Rough figures, taken from calculations and perturbed at random

| Compound | Symmetry | System | Method | Remark | Result |
|---|---|---|---|---|---|
| ferroelectric orthorhombic HfO2 | - | O monovacancy directly beside Sc on the Hf sublattice | approximate HSE06 | - | 0/-1 thermodynamic level (from VBM) 4.02 eV |
| silicon | - | complex of a V_Si vacancy and a vacant Si site | approximate HSE06 | - | binding energy (positive if they attract) (v_Si(0) + v_Si(0) → v_Si–v_Si(0)) 2.43 eV |
| β-Ga2O3 | - | Zn on the Ga site next to a Ga_i interstitial | approximate HSE06 | - | binding energy of the complex formed via Zn_Ga(-1) + Ga_i(+3) → Zn_Ga–Ga_i(+2) 2.42 eV |
| TiC | Fm-3m | vacancy-mediated Re diffusion, rock-salt, on Ti's site, paired with a vacancy of Ti | approximate r2SCAN | The search reached its limit of time before it had tried every likely hop, so a lower path is likelier than usual; The C atoms round a vacancy of Ti can bond to each other in many ways, of which a search meets only some | energy barrier for diffusion (excluding formation) (in all three dimensions) 4.74 eV |
| α-quartz SiO2 | P3221 | S occupying one O site adjacent to a single O interstitial | approximate HSE06 | - | complex binding energy, S_O(0) + O_i(0) → S_O–O_i(0) 2.44 eV |
| α-Al2O3 | - | Ga_Al–V_Al pair [-3] | approximate r2SCAN | - | diffusion barrier (in all three dimensions) 2.06 eV |
| MgO | - | Cr_int in the +1 charge state, rock-salt, unpaired electrons: 5 | approximate r2SCAN | - | activation energy for migration (in all three dimensions) 0.47 eV |
| GaN | - | La substituting Ga and migrating via a Ga vacancy, q = -3, wurtzite | approximate HSE06 | - | migration enthalpy (within the (0 0 1) plane) 2.47 eV |
| cubic BN | - | S on N's site next to S on N's site | approximate HSE06 | - | energy gain upon S_N(+1) + S_N(+1) + 2 e⁻ → S_N–S_N(0) 0.7 eV |
| α-SnO | - | In on Sn's site next to a vacancy of O | approximate HSE06 | - | binding energy (positive if they attract) (In_Sn(-1) + v_O(0) → In_Sn–v_O(-1)) 0.03 eV |
| β-Si3N4 | - | phosphorus substituting for silicon beside magnesium replacing a silicon atom | approximate HSE06 | - | binding energy at E_F = the valence band's top 0.46 eV |
| zinc-blende CdTe | - | As_Te-V_Cd complex | approximate HSE06 | the host may rearrange around As_Te–v_Cd(0); As_Te–v_Cd can rearrange into a lower defect | binding energy of the neutral pair 1.16 eV |
| wurtzite ZnO | P63mc | Mg_Zn-Sn_Zn pair | approximate HSE06 | - | binding energy for Mg_Zn(0) + Sn_Zn(+2) → Mg_Zn–Sn_Zn(+2) 0 eV |
| bixbyite In2O3 | Ia-3 | 1NN complex of one Si atom in place of a host In atom with Mo substituting for In | approximate HSE06 | - | energy lowering upon pairing, Mo_In(+1) + Si_In(+1) → Mo_In–Si_In(+2) 0.15 eV |
| 4H-SiC | - | Ti on Si's site next to a vacancy of C | approximate HSE06 | - | binding energy (positive if they attract) (Ti_Si(0) + v_C(+2) → Ti_Si–v_C(+2)) 0.87 eV |
| tetragonal SrTiO3 | - | Mg on Ti's site next to a vacancy of Sr | approximate HSE06 | sensitive to the host's soft mode; the perfect host can distort, which the reference lacks; the host may rearrange around Mg_Ti–v_Sr(0); Mg_Ti–v_Sr(-4) may not be converged | transition level below conduction band (0/-4) 2.33 eV |
| ZnSe | F-43m | migration of interstitial aluminum, zinc-blende, charge +1 | approximate r2SCAN | - | diffusion barrier (in all three dimensions) 0.69 eV |
| wurtzite AlN | - | Y on Al's site next to interstitial N | approximate HSE06 | - | binding energy (positive if they attract) (Y_Al(+1) + N_i(+2) → Y_Al–N_i(+3)) 0.54 eV |
| Sc2O3 | - | interstitially diffusing Pt in charge state +2, bixbyite | approximate r2SCAN | - | kinetic barrier to long-range diffusion (in all three dimensions) 1.24 eV |
| rutile GeO2 | - | As on Ge's site next to a vacancy of O | approximate HSE06 | - | stabilization energy of the pair in As_Ge(+1) + v_O(0) → As_Ge–v_O(+1) 1.69 eV |
| monoclinic ZrO2 | P21/c | gallium atom occupying a zirconium site paired with niobium replacing a zirconium atom | approximate HSE06 | - | energy gain upon Ga_Zr(-1) + Nb_Zr(+1) → Ga_Zr–Nb_Zr(0) 0.42 eV |
| HfZrO4 | Pc | N substituting for O next to Y replacing a Hf atom, an ordered alloy | approximate HSE06 | - | association energy for N_O(+4) + Y_Hf(-1) → N_O–Y_Hf(+3) 0.85 eV |
| 2H-WSe2 | - | nearest-neighbor pair of the W vacancy and a P atom occupying a Se site | approximate HSE06 | P_Se–v_W can rearrange into a lower defect | binding energy for P_Se(-1) + v_W(0) → P_Se–v_W(-1) 1.03 eV |
| diamond | - | B in place of one C atom paired with Ge at a C site | approximate HSE06 | - | binding energy (positive if they attract) (between neutral defects) 0.37 eV |